Surrogate-model predictions (not first-principles results):

Q: What does ML-r2SCAN give for HfTi2O (I4_1/amd)?
A: The localised surface plasmon Q factor (−ε1/ε2) for 633 nm light is 0.04.

Q: What does ML-r2SCAN give for AgPdLa4 (F-43m)?
A: The localised surface plasmon Q factor (−ε1/ε2) for 633 nm light is 0.58.